Values estimated by a neural network for real and hypothetical materials

When CdBe2Te3 (Cc) is calculated with ML-HSEsol, the static dielectric constant ε0 is 9.1.

We ran ML-r2SCAN, with HSE06's ε∞ on MnCrO3 (R3c) and found that its static dielectric constant ε0 is 14.0.

When LuF3 (P1) is calculated with ML-DFT (r2SCAN), the static dielectric constant ε0 is 9.6.

We ran ML-DFT (r2SCAN) on Sc2TiO5 (Amm2) and found that its static dielectric constant ε0 is 18.5.